To the reader: each result here is what a machine-learned model estimates the named functional would give, not a calculation or measurement. Some random noise has been added.

When an interface holding 9.8 F atoms per square nanometre between Rh(111) and rutile-type MgF2(101) (remark: not checked against measurements) is treated with ML-estimated r2SCAN, the work of separation is 0.3 J/m2.
The binding energy (energy released when two neutral defects form a neutral pair) that ML-estimated HSE06 assigns to a defect pair in SrTiO3 (I4/mcm) with C at a site normally held by Sr next to the C_Ti substitutional defect is 1.67 eV.
Here the binding energy (drop in energy from two distant neutral defects to one neutral pair) for substitutional Cl on the Se site and one Co atom in an interstitial position side by side in bulk 2H-WSe2 is given by ML-estimated HSE06 as about 0.7 eV.
Note that the ML-estimated HSE06 defect-defect binding energy for the nearest-neighbour configuration of one Pd atom in an interstitial position and interstitial B in SiGe, ordered as zinc blende (the real alloy is random) (remark: all defects neutral) is 2.0 eV.
Within the ML-estimated r2SCAN approximation, the minimum segregation energy (interface minus semiconductor interior, at the most favourable site) for a single Ag interstitial at the boundary between Si(001) and a film of TiGa3 (remark: an idealized interface) takes the value about -1.6 eV.
For reference, the ML-estimated HSE06 neutral complex binding energy for La2O3 (P-3m1) with one Cu atom in an interstitial position sitting right next to a single C atom replacing O is 3.9 eV.
The predicted segregation energy (final minus initial energy as the dopant leaves the semiconductor interior for the best interface site) for an interface between Nb3Ge and Ge(110) containing one Al atom in place of a host Ge atom (remark: an idealized interface), using ML-estimated r2SCAN, is -0.5 eV.
In the case of the Pd-on-Ge substitution and the Pt_i defect in adjacent positions in the SiGe, ordered as zinc blende (the real alloy is random) lattice, the defect-pair binding energy (all species neutral, positive for attraction) from ML-estimated HSE06 is 1.67 eV.
The value we adopt for the ML-estimated r2SCAN best-site segregation energy (interface minus semiconductor interior) of an extra Mo atom between lattice sites placed at the IrO2-on-Si(110) interface (remark: an idealized interface) is about -1.2 eV.
The value we adopt for the ML-estimated r2SCAN relaxed work of separation of an interface holding 1.1e15 S atoms per square centimetre between Cd(0001) and B-ended AlB2(0001) (aluminium diboride structure) (remark: not checked against measurements) is 0.3 J/m².
In this work, the relaxed work of separation (cost per unit area of detaching the film, with the impurity on the more favourable face) for Fe(110)/NiGe(011) (MnP structure) with 1.2e15 atoms/cm² of H between film and substrate (remark: this method has passed no lab check, and failed one on pairs that react) at the ML-estimated r2SCAN+rVV10 level is 1.91 J/m².
As for the Cu(111)/TiO2-ended cubic perovskite-type SrTiO3(001) stack with 4.0 Al atoms per square nanometre between the layers (remark: this method failed a lab check: a work of adhesion's change between two substrates), the relaxed work of adhesion with ML-estimated r2SCAN+rVV10 comes out at 1.7 J/m².
Applied to one W atom in an interstitial position sitting between the Ti3Ga (relaxed from COD 1523233) film and the Si(111) surface (remark: an idealized interface), ML-estimated r2SCAN gives the segregation energy as -2.36 eV.
Q: What is the ML-estimated r2SCAN interface segregation energy (lowest-energy interface site minus semiconductor bulk site) for VIr on Si(111) with an interstitial B atom at the interface (remark: an idealized interface)? A: about -2.14 eV.
The ML-estimated HSE06 binding energy (separated minus paired, all defects neutral) for a pair of adjacent defects in rutile SnO2 comprising Sc at an interstitial site and Zn substituting for Sn is 6.06 eV.
